Rough figures, taken from calculations and perturbed at random

Compound & Symmetry & Case & Functional & Remark & Result \\
\hline
gallium(III) oxide (Ga$_{2}$O$_{3}$) & #12 & Ta hopping between interstitial positions, β-phase, q=+3 & approximate DFT (r2SCAN) & In r2SCAN a form with the displaced host atom further from the guest, or the host further rearranged, lies up to 0.5 eV below the lowest compact form & barrier to migration in the [0 0 1] direction 1.05 eV \\
carbon (C) & #227 & Br hopping between interstitial positions, diamond-cubic, q=-1 & approximate DFT (r2SCAN) & r2SCAN's barrier changed by +0.36 eV from the smaller supercell to the larger, so it may not be converged in the cell's size & three-dimensional migration energy 6.05 eV \\
ZrSiO4 & I41/amd & H migration by the interstitial mechanism, zircon-type, charge -1 & approximate DFT (r2SCAN) & - & three-dimensional migration energy 0.02 eV \\
iridium (Ir) & #225 & F hopping between interstitial positions, fcc & approximate DFT (r2SCAN) & - & three-dimensional migration energy 1.91 eV \\